cubic perovskite-type KTaO₃(110)–TiN(001) interface
functional: ML-r²SCAN+rVV10 with HSE06 band edges
Schottky barrier height for electrons: -0.65 eV

Zr₃In in contact with 4H-SiC(0001)
functional: ML-r²SCAN with HSE06 band edges
remark: this method failed a lab check
Schottky barrier height for electrons: 0.99 eV